Compound; Functional; Remark; φBn [eV]
monolayer WS2 on PdBi2; ML-r2SCAN+rVV10 with HSE06 band edges; this method failed a lab check; 0.34
zirconium silicon telluride/monolayer molybdenum disulfide contact; ML-r2SCAN+rVV10 with HSE06 band edges; this method failed a lab check; 0.81
monolayer WSi2N4 on NbC(100); ML-r2SCAN+rVV10 with HSE06 band edges; this method failed a lab check; 0.48
tin(101)/monolayer α-In₂Se₃ (tetrahedral indium down) contact; ML-r2SCAN+rVV10 with HSE06 band edges; this method failed a lab check; 0.32
monolayer SnSe on Ag(110); ML-r2SCAN+rVV10 with HSE06 band edges; this method failed a lab check; 0.58
monolayer MoSSe (S side down) on Pb(111); ML-r2SCAN+rVV10 with HSE06 band edges; this method failed a lab check; 0.24
arsenic(0001)/monolayer MoSi₂N₄ contact; ML-r2SCAN+rVV10 with HSE06 band edges; this method failed a lab check; 0.87
platinum(110)/monolayer antimonene contact; ML-r2SCAN+rVV10 with HSE06 band edges; this method failed a lab check; 0.96
vanadium diselenide/monolayer bismuth oxychloride contact; ML-r2SCAN+rVV10 with HSE06 band edges; this method failed a lab check; 0.55
iridium(110)/monolayer gallium telluride contact; ML-r2SCAN+rVV10 with HSE06 band edges; this method failed a lab check; 0.85
tantalum disulfide/monolayer zirconium trisulfide contact; ML-r2SCAN+rVV10 with HSE06 band edges; this method failed a lab check; 1.38
monolayer PbI2 on Pd(100); ML-r2SCAN+rVV10 with HSE06 band edges; this method failed a lab check; 1.00
molybdenum(111)/monolayer platinum ditelluride contact; ML-r2SCAN+rVV10 with HSE06 band edges; this method failed a lab check; 1.14
cobalt disilicide (110)/monolayer phosphorene contact; ML-r2SCAN+rVV10 with HSE06 band edges; this method failed a lab check; 0.58
lead(111)/monolayer antimony telluride contact; ML-r2SCAN+rVV10 with HSE06 band edges; this method failed a lab check; -0.25
monolayer PdSe2 on PdBi2; ML-r2SCAN+rVV10 with HSE06 band edges; this method failed a lab check; 0.62
monolayer GaS on As(0001); ML-r2SCAN+rVV10 with HSE06 band edges; this method failed a lab check; 0.76
platinum(111)/monolayer palladium diselenide contact; ML-r2SCAN+rVV10 with HSE06 band edges; this method failed a lab check; 1.05
titanium diselenide/monolayer platinum ditelluride contact; ML-r2SCAN+rVV10 with HSE06 band edges; this method failed a lab check; 0.98
zirconium ditelluride/monolayer tin disulfide contact; ML-r2SCAN+rVV10 with HSE06 band edges; this method failed a lab check; 0.28
monolayer GaS on VN(100); ML-r2SCAN+rVV10 with HSE06 band edges; this method failed a lab check; 0.40
antimony(0001)/monolayer germanium selenide contact; ML-r2SCAN+rVV10 with HSE06 band edges; this method failed a lab check; 1.05
osmium(0001)/monolayer hafnium diselenide contact; ML-r2SCAN+rVV10 with HSE06 band edges; this method failed a lab check; 0.32
silver(110)/monolayer arsenene contact; ML-r2SCAN+rVV10 with HSE06 band edges; this method failed a lab check; 0.50